Surrogate-model predictions

{"compound": "TiAl(001) [P4/mmm]/Ru₇B₃(101̄0) [P6₃mc] interface", "method": "ML-estimated r2SCAN+rVV10", "work of separation [J/m²]": 5.81}
{"compound": "CuBSe₂(101) [I4̄2d]/HfO₂(101) [P4₂/nmc] interface", "method": "ML-estimated r2SCAN+rVV10", "work of separation [J/m²]": 0.73}
{"compound": "TbZn(111) [Pm3̄m]/AlF₃(101̄1) [R3̄c] interface", "method": "ML-estimated r2SCAN+rVV10", "remark": "this method failed a lab check: work of separation", "work of separation [J/m²]": 1.68}
{"compound": "ErMg(111) [Pm3̄m]/LaZn₅(0001) [P6/mmm] interface", "method": "ML-estimated r2SCAN+rVV10", "work of separation [J/m²]": 3.01}
{"compound": "CsPbBr₃(010) [Pnma]/SrSnO₃(101) [Pnma] interface", "method": "ML-estimated r2SCAN+rVV10", "work of separation [J/m²]": 1.09}
{"compound": "Ni₃Si(110) [Pm3̄m]/CaTi₂O₄(001) [Cmcm] interface", "method": "ML-estimated r2SCAN+rVV10", "work of separation [J/m²]": 2.37}
{"compound": "P63mc ZnO(0001)B on Fm-3m ZrO2(111)", "method": "ML-estimated r2SCAN+rVV10", "work of separation [J/m²]": 2.02}
{"compound": "AlN(112̄0) (wurtzite type)–Sr(001) interface", "method": "ML-estimated r2SCAN+rVV10", "remark": "this method failed its lab check", "work of separation [J/m²]": 1.24}
{"compound": "Pd(001) on NiSi(111) (MnP structure)", "method": "ML-estimated r2SCAN+rVV10", "remark": "this method has passed no lab check, and failed one on pairs that react", "work of separation [J/m²]": 4.1}
{"compound": "ThGe(100) [Fm3̄m]/AuSn(101̄1) [P6₃/mmc] interface", "method": "ML-estimated r2SCAN+rVV10", "work of separation [J/m²]": 1.89}
{"compound": "TiRu(110) [Pm3̄m]/CaCl₂(010) [Pnnm] interface", "method": "ML-estimated r2SCAN+rVV10", "remark": "this method failed a lab check: work of separation", "work of separation [J/m²]": 0.95}
{"compound": "WC(112̄0) [P6̄m2]/CuInS₂(103) [I4̄2d] interface", "method": "ML-estimated r2SCAN+rVV10", "remark": "this method failed a lab check: work of separation", "work of separation [J/m²]": 2.74}
{"compound": "TaSi₂(101̄0) [P6₄22]/Ca(100) [Fm3̄m] interface", "method": "ML-estimated r2SCAN+rVV10", "work of separation [J/m²]": 2.3}
{"compound": "Pnma PtGe(001) on P6/mmm YGa2(10-11)", "method": "ML-estimated r2SCAN+rVV10", "work of separation [J/m²]": 2.15}
{"compound": "Rh₂P(111) [Fm3̄m]/WC(101̄1) [P6̄m2] interface", "method": "ML-estimated r2SCAN+rVV10", "work of separation [J/m²]": 3.61}
{"compound": "Ce(111) on SrO-ended SrTiO3(001) (cubic perovskite structure)", "method": "ML-estimated r2SCAN+rVV10", "remark": "this method failed a lab check: a work of adhesion's change between two substrates", "work of separation [J/m²]": 1.56}
{"compound": "Al(110) [Fm3̄m]/InAs(110) [F4̄3m] interface", "method": "ML-estimated r2SCAN+rVV10", "remark": "this method failed a lab check: work of separation", "work of separation [J/m²]": 0.95}
{"compound": "Co₂Si(001) [Pnma]/Bi₄Se₃(0001) [R3̄m] interface", "method": "ML-estimated r2SCAN+rVV10", "work of separation [J/m²]": 1.81}
{"compound": "Pm-3m ZrRh3(110) on R-3c LaAlO3(10-14)", "method": "ML-estimated r2SCAN+rVV10", "remark": "this method failed a lab check: work of separation", "work of separation [J/m²]": 2.05}
{"compound": "ThCl₄(001) [I4₁/amd]/GaSb(100) [F4̄3m] interface", "method": "ML-estimated r2SCAN+rVV10", "work of separation [J/m²]": 0.32}
{"compound": "P-6m2 LiPd(10-10) on I4/mmm TiGa3(101)", "method": "ML-estimated r2SCAN+rVV10", "work of separation [J/m²]": 3}
{"compound": "TaB₂(101̄1) [P6/mmm]/TaVO₅(100) [Pnma] interface", "method": "ML-estimated r2SCAN+rVV10", "remark": "this method failed a lab check: work of separation", "work of separation [J/m²]": 0.66}
{"compound": "CoAl(110) [Pm3̄m]/LiBr(100) [Fm3̄m] interface", "method": "ML-estimated r2SCAN+rVV10", "remark": "this method failed a lab check: work of separation", "work of separation [J/m²]": 0.33}
{"compound": "MoO₃(100) [Pnma]/NaH(100) [Fm3̄m] interface", "method": "ML-estimated r2SCAN+rVV10", "work of separation [J/m²]": 0.61}